A fitted model's guesses for materials that may not exist

With ML-r²SCAN, we obtain for the amorphous SiO2/HfO2 interface with 3.6×10¹⁴ cations per cm² (50% Ge, 50% V) added as an oxide layer (remark: a learned potential made the glass; this method failed a lab check; the HfO2 is largely crystalline) a ΔVT of -0.179 V. Calculations on Ba3NiSbRuO9 in P63/mmc with ML-r2SCAN+U yield an effective mass of electrons of 9.1 m₀. Calculations on a magnesium-site vacancy (VMg) in SrMgCdP2 (strontium magnesium cadmium phosphide) in P21/m (at the allowed chemical potentials that minimize its formation energy) with ML-r2SCAN with HSE06 band edges (remark: further charges may be stable) yield a midgap formation energy of 1.34 eV. Calculations on InP/In0.25Ga0.75Sb (substrate: GaSb(110)) with ML-HSE06 + spin-orbit coupling (remark: this method failed a lab check) yield a conduction band step from the first layer to the second layer of 0.61 eV. Calculations on amorphous Al37Si25Mg24La14 oxide with ML-r²SCAN (remark: a learned potential made the glass) yield an estimated band gap including tail states of 4.20 eV. Calculations on Al with Nb in solid solution (750 K) with ML-r²SCAN yield a ΔG_seg (bulk → GB) of -0.37 eV. Calculations on the RuAs2(010)/GaSb(110) interface with ML-r2SCAN+rVV10 (remark: this method failed a lab check) yield an interface separation energy of 1.26 J m⁻². Calculations on non-crystalline C-P-H (20 at.% P and 8 at.% H, balance C, 1.798 g/cm3) with ML-r2SCAN+rVV10 (remark: a learned potential made the glass) yield an E_form of 0.48 eV/atom.